According to ML-DFT-r2SCAN, the (0001) Rb2Ta3Zn6 surface in P63/mcm has a work function φ of 1.88 eV.
At the ML-r2SCAN+rVV10 level, P-6m2 WN(10-10) on R-3m SnSb2Te4(0001) (remark: this method failed a lab check) shows a W_sep of 0.40 J/m^2.
At the ML-DFT-r2SCAN level, SrSiO2(OH)2 in P212121 shows an electronic contribution to the dielectric constant of 2.65.
According to ML-DFT-r2SCAN, the (118) Ca3Cu2Sc2O5Se2 surface in I4/mmm (from the bulk band edges) has an ionization potential (IP) of 3.70 eV.
At the ML-r2SCAN+rVV10 level, HfS2 monolayer in contact with Ir(100) shows a work of adhesion W_adh for rigid separation of 2.03 J/m^2.
At the ML-r2SCAN+rVV10 level, Rb5Po6P2Br4 in Cmce shows an estimated VBM–CBM gap of 0.06 eV.
According to ML-DFT-r2SCAN, Sr2Sc8Ga2GeN8 in P2/m has an unscreened plasma frequency of 3.01 eV.
According to ML-r2SCAN+rVV10 with HSE06 band edges, cubic GaN(100) covered by tetragonal Cu2HgGeS4(110) has a barrier height for holes going from the film to the substrate of 1.23 eV.
According to ML-r2SCAN+rVV10, PrPdGa in P63mc (remark: 4f levels left out) has an estimated VBM–CBM gap of 0.00 eV.
At the ML-DFT-r2SCAN level, amorphous AlP (atomic ratio Al:P = 24:76) (remark: a learned potential made the glass) shows a material density of 3.10 g/cc.
According to ML-r2SCAN+rVV10 with HSE06 band edges, a hexagonal WC(10-11) contact on rhombohedral La2GeI2(0001) (remark: this method failed a lab check) has a φ_Bn of -0.10 eV.
According to ML-r2SCAN+rVV10, a neutral Ag-site vacancy (V_Ag) in Cu3AgP8 in P21 (Ag-rich) has a ΔE_f of 0.96 eV.